| Formula | Space group | System | Theory | Remark | Result |
|---|---|---|---|---|---|
| MnFeAs(11-21) surface | P-62m | - | ML-RPBE | - | adsorption energy of OH by RPBE -0.61 eV |
| Ag2BeSiSe4 | I-4 | As on Si's site | ML-hybrid DFT (HSE06) | further charges may be stable | transition level above valence band (+1/0) 1.22 eV |
| In0.125Ga0.875As0.1875Sb0.8125–HgCdTe (Hg fraction 0.625) heterointerface, (110) orientation, at the in-plane lattice constant of GaSb | - | - | ML-HSE06 + SOC | this method failed a lab check | hole barrier from the first layer into the second -0.01 eV |
| GeSiO4 | P3121 | interstitial H | an ML model of the study of a defect (r2SCAN, against HSE06's band edges) | further charges may be stable | defect's formation energy in mid-gap, under the growth that favours it 0.90 eV |
| La12Al12Si4Pd7Rh21 | I-4 | - | ML-DFT (r2SCAN) | - | bulk modulus 126 GPa |
| HfTiGe | I4/mmm | - | ML-DFT (r2SCAN) | - | energy of formation -0.75 eV/atom |
| La4BiO4I | P4/mmm | - | ML-hybrid DFT (HSE06) | - | energy of formation -2.97 eV/atom |
| CuZnGaTe3 | Cm | (010) surface | ML-DFT (r2SCAN) | - | ionization energy 4.96 eV |
| Fe2(SeO4)3 | R-3 | - | ML-r2SCAN+U and HSE06 | - | electronic permittivity 3.28 |
| YAu3F12 | R-3c | (12-32) surface, from the bulk band edges | ML-hybrid DFT (HSE06) | - | ionization energy 10.56 eV |
| La3TcO8 | I-42m | - | ML-DFT (r2SCAN) | - | static permittivity 20.9 |
| SrZnOS | P6_3mc | - | ML-DFT (r2SCAN) | - | hole mass 1.24 m_e |
| ZrTcGe3O10 | C2/m | - | ML-DFT (r2SCAN) | - | electronic permittivity by r2SCAN 4.92 |
| TeGeAs4 | P2_1/c | - | ML-hybrid DFT (HSE06) | - | predicted band gap 0.46 eV |
| CaYInSe4 | P2/m | - | ML-r2SCAN, quasi-harmonic to first order | - | mean linear thermal expansion at 300 K by r2SCAN 10.8 10⁻⁶/K |
| Na2BiPaO6 | R3 | at 300 kelvin | ML-DFT (r2SCAN) | - | isotopically pure lattice thermal conductivity 3.7 W/(m K) |